Surrogate-model predictions

Formula & Symmetry & Case & Functional & Remark & Result \\
\hline
InGaZnO$_4$ & P2/m & substitutional tungsten on the indium site neighboring substitutional magnesium on the gallium site, chemically ordered alloy & ML-hybrid DFT (HSE06) & shallow levels aren't counted & transition level above valence band (+1/0) 2.92 eV \\
wurtzite AlN & - & lithium interstitial defect neighboring substitutional arsenic on the nitrogen site & ML-predicted hybrid DFT (HSE06) & shallow levels aren't counted & transition level above valence band (+4/+3) 0.08 eV \\
quartz (SiO$_2$) & P3$_2$21 & fluorine interstitial defect neighboring substitutional silver on the silicon site & ML-predicted hybrid DFT (HSE06) & shallow levels aren't counted & transition level above valence band (+1/0) 0.72 eV \\
monoclinic ZrO$_2$ & - & chlorine interstitial defect neighboring substitutional carbon on the oxygen site & ML-hybrid DFT (HSE06) & shallow levels aren't counted & transition level above valence band (+3/+1) 2.82 eV \\
zinc-blende GaAs & F-43m & Be on Ga's site next to K on Ga's site & ML-hybrid DFT (HSE06) & shallow levels aren't counted & transition level above valence band (-2/-3) 0.97 eV \\
α-Al$_2$O$_3$ & - & substitutional tungsten on the aluminum site neighboring substitutional magnesium on the aluminum site & ML-predicted hybrid DFT (HSE06) & shallow levels aren't counted & transition level above valence band (0/-1) 5.66 eV \\
monoclinic HfO$_2$ & P2$_1$/c & chromium interstitial defect neighboring a carbon interstitial defect & ML-estimated hybrid DFT (HSE06) & shallow levels aren't counted & transition level above valence band (+5/+2) 2.37 eV \\
β-Si$_3$N$_4$ & - & chromium interstitial defect neighboring substitutional aluminum on the silicon site & surrogate hybrid DFT (HSE06) & shallow levels aren't counted & transition level above valence band (-1/-2) 5.61 eV \\
hexagonal La$_2$O$_3$ & P-3m1 & native lanthanum interstitial neighboring a beryllium interstitial defect & surrogate hybrid DFT (HSE06) & shallow levels aren't counted & transition level above valence band (+2/+1) 4.32 eV \\
bixbyite In$_2$O$_3$ & - & indium monovacancy neighboring antisite oxygen on the indium sublattice & ML-predicted hybrid DFT (HSE06) & shallow levels aren't counted & transition level above valence band (+3/+2) 0.32 eV \\
cubic diamond (C) & - & lithium interstitial defect neighboring substitutional beryllium & estimated hybrid DFT (HSE06) & shallow levels aren't counted & transition level above valence band (+1/0) 0.37 eV \\
HfZrO$_4$ & Pc & substitutional sodium on the hafnium site neighboring substitutional magnesium on the hafnium site, chemically ordered alloy & surrogate hybrid DFT (HSE06) & shallow levels aren't counted & transition level above valence band (0/-1) 1.1 eV \\
hexagonal GaN & - & vanadium interstitial defect neighboring substitutional phosphorus on the nitrogen site & ML-estimated hybrid DFT (HSE06) & shallow levels aren't counted & transition level above valence band (+2/+1) 2.08 eV \\
4H-SiC & P6$_3$mc & antisite silicon on the carbon sublattice neighboring substitutional gallium on the carbon site & surrogate hybrid DFT (HSE06) & shallow levels aren't counted & transition level above valence band (+1/0) 1.16 eV \\
diamond cubic Si & - & vanadium interstitial defect neighboring substitutional boron & estimated hybrid DFT (HSE06) & shallow levels aren't counted & transition level above valence band (+1/0) 0.83 eV \\
wurtzite ZnO & - & fluorine interstitial defect neighboring a chromium interstitial defect & surrogate hybrid DFT (HSE06) & shallow levels aren't counted & transition level above valence band (+1/0) 1.96 eV \\
tetragonal SrTiO$_3$ & - & substitutional indium on the titanium site neighboring substitutional carbon on the titanium site & estimated hybrid DFT (HSE06) & shallow levels aren't counted & transition level above valence band (0/-1) 0.59 eV \\
α-SnO & P4/nmm & Cu on Sn's site next to a vacancy of O & estimated hybrid DFT (HSE06) & shallow levels aren't counted & transition level above valence band (+1/0) 0.5 eV \\
HfSiO4 & I41/amd & vacancy of O next to a vacancy of O & ML-predicted hybrid DFT (HSE06) & shallow levels aren't counted & transition level above valence band (+2/0) 3.53 eV \\
rhombohedral LaAlO$_3$ & R-3c & substitutional rhenium on the lanthanum site neighboring antisite oxygen on the lanthanum sublattice & ML-predicted hybrid DFT (HSE06) & shallow levels aren't counted & transition level above valence band (+1/0) 2.65 eV \\
zinc-blende SiGe & F-43m & lithium interstitial defect neighboring a silicon monovacancy, chemically ordered alloy & surrogate hybrid DFT (HSE06) & shallow levels aren't counted & transition level above valence band (0/-1) 0.38 eV \\
alpha-quartz GeO2 & P3121 & Cl on O's site next to interstitial Cu & ML-estimated hybrid DFT (HSE06) & shallow levels aren't counted & transition level above valence band (+2/0) 3.62 eV \\